Estimates for ideal, clean interfaces

a film of monoclinic XeF$_3$(11$\bar{1}$) on loellingite FeAs$_2$(101) was studied in ML-predicted r2SCAN+rVV10, where its work of separation equals 2.7 J m-2. Within ML-predicted r2SCAN+rVV10, a film of zircon GdVO$_4$(100) on trigonal CaMg$_2$N$_2$(0001) is found to have a work of separation of 1 J m-2. Pm-3m TiRu(100) on P21/c TaON(11-1) was studied in ML-predicted r2SCAN+rVV10 (remark: this method failed a lab check: work of separation), where its work of separation equals 3.2 J m-2. Within ML-predicted r2SCAN+rVV10, a film of orthorhombic ThSe$_2$(001) on trigonal Sm$_2$O$_2$S(0001) is found to have a work of separation of 1 J m-2. Within ML-predicted r2SCAN+rVV10, a film of hexagonal Ru$_2$B$_3$(10$\bar{1}$0) on cubic InAs(110) (remark: this method failed a lab check: work of separation) is found to have a work of separation of 1.6 J m-2. Pnma LaLuO3(001) on R-3m KErS2(10-14) was studied in ML-predicted r2SCAN+rVV10, where its work of separation equals 1 J m-2. a film of triclinic Fe$_3$Al$_2$Si$_3$(001) on B1 LuN(100) was studied in ML-predicted r2SCAN+rVV10, where its work of separation equals 2.1 J m-2. Within ML-predicted r2SCAN+rVV10, a film of cubic BaMoO$_3$(100) on cubic Ge(111) (remark: this method failed a lab check: work of separation) is found to have a work of separation of 1.5 J m-2. Within ML-predicted r2SCAN+rVV10, a film of face-centered cubic Pt(111) on orthorhombic SrV$_2$O$_6$(100) (remark: this method failed a lab check: work of separation) is found to have a work of separation of 0.6 J m-2. a film of hexagonal Ti$_2$GaC(0001) on orthorhombic VB(001) was studied in ML-predicted r2SCAN+rVV10, where its work of separation equals 4.9 J m-2. Within ML-predicted r2SCAN+rVV10, the ZrN(001)–AgMg(110) interface (remark: this method has passed no lab check, and failed one on pairs that react) is found to have a work of separation of 1.5 J m-2. Within ML-predicted r2SCAN+rVV10, a film of β-Co(110) on hexagonal LaGa$_2$(10$\bar{1}$1) is found to have a work of separation of 2.9 J m-2. Within ML-predicted r2SCAN+rVV10, the Nb-terminated Nb$_2$AlC(0001)–Sb(0001) interface (remark: this method has passed no lab check, and failed one on pairs that react) is found to have a work of separation of 2.2 J m-2. Within ML-predicted r2SCAN+rVV10, the TaB(111)–La(001) interface (remark: this method has passed no lab check, and failed one on pairs that react) is found to have a work of separation of 3 J m-2. Within ML-predicted r2SCAN+rVV10, a film of tetragonal V$_8$N(100) on cubic BaF$_2$(110) (remark: this method failed a lab check: work of separation) is found to have a work of separation of 1.1 J m-2. P42/mnm MoO2(001) on Pm-3n Mo3Ga(111) was studied in ML-predicted r2SCAN+rVV10, where its work of separation equals 3.4 J m-2. a film of trigonal CaMg$_2$Sb$_2$(10$\bar{1}$1) on tetragonal NiF$_2$(101) was studied in ML-predicted r2SCAN+rVV10, where its work of separation equals 0.8 J m-2. a film of hexagonal Zr$_5$Al$_3$C(10$\bar{1}$0) on cubic Cu$_3$TaSe$_4$(110) was studied in ML-predicted r2SCAN+rVV10 (remark: this method failed a lab check: work of separation), where its work of separation equals 1.8 J m-2. Pm-3m TiIr3(111) on P-1 CaGe2O5(010) was studied in ML-predicted r2SCAN+rVV10 (remark: this method failed a lab check: work of separation), where its work of separation equals 1.4 J m-2. Cmcm LaRh(010) on Pmmn RuB2(001) was studied in ML-predicted r2SCAN+rVV10, where its work of separation equals 2.9 J m-2. Fm-3m LaMg3(110) on Pm-3m RuAl(110) was studied in ML-predicted r2SCAN+rVV10, where its work of separation equals 3.1 J m-2. Within ML-predicted r2SCAN+rVV10, a film of hexagonal Ru(10$\bar{1}$0) on tetragonal MoSi$_2$(101) is found to have a work of separation of 5.2 J m-2. the Ti$_2$N(111)–Au(111) interface was studied in ML-predicted r2SCAN+rVV10 (remark: this method has passed no lab check, and failed one on pairs that react), where its work of separation equals 2.6 J m-2. a film of hexagonal MoP(0001) on tetragonal Sn(100) was studied in ML-predicted r2SCAN+rVV10, where its work of separation equals 4 J m-2.